A fitted model's guesses for materials that may not exist (not first-principles results).

| Crystal | Space group | Theory | Interband ε2 (3 eV) |
|---|---|---|---|
| La2CuAg3Sn4 | P-4m2 | ML-r²SCAN | 13.1 |